# Approximate values from a learned model (not first-principles results)

an ML model of a dielectric-dependent hybrid + spin-orbit coupling predicts that the interface of BiAl₀.₇₅Sc₀.₂₅O₃ with KTaO₃ on a (001) PbZr₀.₅Ge₀.₅O₃ substrate (remark: this method failed a lab check) has a conduction-band edge of KTaO₃ above that of BiAl₀.₇₅Sc₀.₂₅O₃ of 0.09 eV.
ML-hybrid DFT (HSE06) predicts that HgB₂S₂ (P3̄m1, no. 164) has a predicted electronic band gap of 0.05 eV.